ML estimates for known or invented materials (not simulated directly):

| crystal | space group | functional | remark | result |
|---|---|---|---|---|
| film of L12 VRh$_{3}$(110) on hexagonal MoSe$_{2}$(0001), fit 2 | - | ML-r²SCAN+rVV10 | this method failed a lab check | W$_{sep}$ 1.53 J m-2 |
| C$_{8}$HCsLa$_{4}$O$_{2}$ | P$\bar{1}$, #2 | ML-HSE06 hybrid DFT | - | ε$_{∞}$ 5.19 |
| BiNa$_{2}$AsS$_{4}$ | P1, #1 | ML-r²SCAN+rVV10 | - | hole effective mass 0.93 m₀ |
| junction between LaGa$_{0.5}$Lu$_{0.5}$O$_{3}$ and SrHfO$_{3}$ (substrate: LaInO$_{3}$(001)) | - | an ML model of a dielectric-dependent hybrid+SOC | this method failed a lab check | hole barrier from LaGa$_{0.5}$Lu$_{0.5}$O$_{3}$ into SrHfO$_{3}$ 0.73 eV |
| Ca$_{5}$P$_{8}$ | C2/m, #12 | ML-DD-r²SCANH | - | estimated band gap 2.05 eV |
| amorphous silicon strontium oxynitride (Si$_{0.62}$Sr$_{0.38}$O$_{0.347}$N$_{0.849}$) | - | ML-r²SCAN with HSE06's shift | a learned potential made the glass; this method failed a lab check | estimated Tauc band gap 4.07 eV |
| Ca$_{0.79}$La$_{0.11}$Ti$_{0.1}$ amorphous alloy | - | ML-r2SCAN meta-GGA | a learned potential made the glass; the modulus is about 15% above a fully relaxed glass's | Young modulus 18.7 GPa |
| (001)-oriented BePd$_{5}$Te surface | P4/mmm, #123 | an ML model of the study of adsorption in HSE06 (starting from r²SCAN's structures) | - | OH adsorption energy (HSE06) 0.79 eV |